Formula	Space group	System	Theory	Remark	Result
amorphous B21.6Te10.2Sc6.1O62	-	-	ML-r²SCAN+rVV10	a learned potential made the glass	Young's modulus of elasticity 50.0 GPa
ordered SiTe0.5S1.5	I-4	-	ML-r²SCAN	-	optical dielectric constant calculated with r2SCAN 5.16
C15H19NO3	P2_1	-	ML-r²SCAN+rVV10	-	CBM effective mass 7.7 m_e
amorphous Al43Hf33Y24 oxide	-	-	ML-r²SCAN+rVV10	a learned potential made the glass	formation energy per atom -3.57 eV/atom
Sr2NiRh4Sb3	P-4m2	-	ML-r²SCAN	-	predicted E_gap 0.00 eV
Zr4GeP4	P-43n	-	ML-r²SCAN+rVV10	-	enthalpy of formation -1.21 eV/atom
ScNiH2C4N4O6	Pmm2	(001) surface	ML-r²SCAN+rVV10	-	surface formation energy 0.29 J/m2
CdGeAs2	I-42d	Cd_i diffusion, ion charge: 2, path: the easiest	ML-HSE06 on a learned potential's paths	-	migration energy 0.36 eV
NiPd3Se3S5	R3	-	ML-r²SCAN	-	enthalpy of formation -0.28 eV/atom
(010) Cs6TlGaSb4 surface	I222	-	an ML model of the study of adsorption in HSE06+D4 (starting from r²SCAN's structures)	-	H* adsorption energy ΔE_ads (hybrid DFT, HSE06+D4) 0.33 eV
amorphous Si46N29Fe25 oxide	-	-	ML-r²SCAN+rVV10	a learned potential made the glass	formation energy per atom -2.35 eV/atom
NiSb3	Im-3	-	ML-r²SCAN+rVV10	-	predicted E_gap 0.00 eV